The numbers that follow are not calculations or measurements: all are machine-learned estimates of what the specified method would give. Some random noise has been added.

The estimated HSE06 neutral-pair binding energy (positive when the pair is more stable than its separate neutral parts) for a pair of adjacent defects in polar orthorhombic HfO2 comprising the O vacancy and one Te atom in place of a host O atom is 1.5 eV.
Within estimated HSE06, the binding energy of the added interstitial for the dopant-decorated vacancy Ge2V in Si (Fd-3m) after capturing a single Cl interstitial (remark: all defects neutral) comes to 3.9 eV.
Estimated HSE06 puts the pair stabilization energy (energy saved by combining two neutral defects into a neutral complex) for vanadium at a site normally held by Si as a nearest neighbour of an extra N atom between lattice sites in Si (Fd-3m) at 2.66 eV.
The estimated r2SCAN data give the segregation energy per atom (most stable interface position minus a position inside the semiconductor) for one S atom in an interstitial position at the Ge(001) face beneath a layer of W (remark: an idealized interface) as -1.8 eV.
For the Co(0001)/zircon-type ScPO4(100) interface with F impurities at 3.9e14 cm⁻² (remark: this method failed a lab check: a work of adhesion's change between two substrates), the estimated r2SCAN+rVV10 relaxed separation work is 0.6 J/m2.
With exchange and correlation described by estimated HSE06, the pair binding energy (energy of the isolated neutral defects minus that of the neutral pair) for the Ni-on-W substitution and the Mo_i defect on neighbouring sites in bulk 2H-WSe2 is 3.4 eV.
Question: For an extra Pt atom between lattice sites with one Mo atom in an interstitial position as its nearest neighbour in Sc2O3 (Ia-3), what is the pairing energy (isolated neutral defects minus neutral pair, positive if bound) in estimated HSE06? Answer: 1.2 eV.
Checked the estimated HSE06 pair binding energy for the nearest-neighbour pair of one Nb atom in place of a host Hf atom and an interstitial W atom in HfO2 (Pca21) (remark: all defects neutral) and got about 1.5 eV.
Density functional theory with estimated HSE06 puts the neutral complex binding energy for interstitial Ag in the first coordination shell of Be on the Zn sublattice in ZnSe at 0.7 eV.
What does estimated HSE06 give for the association energy (energy released on pairing, with all species neutral) of the first-neighbour pair formed by an extra S atom between lattice sites and S occupying one O site in Al2O3 (R-3c)? 0.1 eV.
